According to ML-r2SCAN, amorphous Si27.3Al8.6Sc3.1O38.4N22.6 (remark: a learned potential made the glass) has a formation energy per atom of -2.2 eV/atom. At the ML-r2SCAN level, Sr2Zn17(10-17) (R-3m) shows a meta-GGA (r2SCAN) adsorption energy for *S of -2.0 eV. At the ML-r2SCAN+rVV10 level, amorphous germanium-phosphorus-selenium (9 at.% Ge, 38 at.% P and 53 at.% Se) (remark: a learned potential made the glass) shows a formation energy per atom of 0.0 eV/atom. At the ML model of a dielectric-dependent hybrid with spin–orbit coupling level, the junction between LaSc0.75In0.25O3 and lead titanate, pseudomorphic on LSAT(001) (remark: this method failed a lab check) shows a conduction band lineup (PbTiO3 measured from LaSc0.75In0.25O3) of -3.0 eV. According to ML-r2SCAN+rVV10, Ba4Sb2O (I4mm) has an isotope-pure κph at T = 300 K, averaged over directions (BTE, r2SCAN) of 1.3 W/mK. According to ML-r2SCAN+rVV10, AlPaS4 (I4_1/amd) (for T = 300 K) has a lattice contribution to thermal conductivity in the isotopically pure limit of 5 W/mK. At the ML-r2SCAN level, Ga2InN3 (Cc) shows a me* of 0.12 m_0. At the ML-r2SCAN level, Co2Ge14IrMg7Sc8 (Pmmn) shows an estimated Eg of 0.0 eV. According to an ML model of a dielectric-dependent hybrid with spin–orbit coupling, the junction between potassium niobate and bismuth indate, pseudomorphic on La0.5Bi0.5ScO3(001) (remark: this method failed a lab check) has a valence band lineup (KNbO3 measured from BiInO3) of -0.5 eV. At the ML-r2SCAN+rVV10 level, F3H9OTe8 (P-1) shows a me* of 0.6 m_0. At the ML-r2SCAN+D3 level, amorphous antimony-selenium (28 at.% Sb and 72 at.% Se) (remark: a learned potential made the glass) shows an estimated E_gap (excl. tail states) of 1.0 eV. At the ML-HSE06 with spin–orbit coupling level, the junction between In0.0625Al0.4375Ga0.5N and InGaN (37.5% In), pseudomorphic on ZnO(10−10) (remark: this method failed a lab check) shows a valence band lineup (In0.0625Al0.4375Ga0.5N measured from In0.375Ga0.625N) of -0.5 eV.